According to ML-r2SCAN, La$_{3}$Zr$_{3}$Zn$_{30}$Cr (space group No. 38) has a formation enthalpy of -0.3 eV atom⁻¹.
According to ML-r2SCAN+rVV10, CsK$_{7}$In$_{2}$Sn$_{2}$Bi$_{6}$ (space group No. 148) (remark: without LO-TO splitting) has a maximum zone-center phonon frequency (no LO-TO splitting) of 180 cm-1.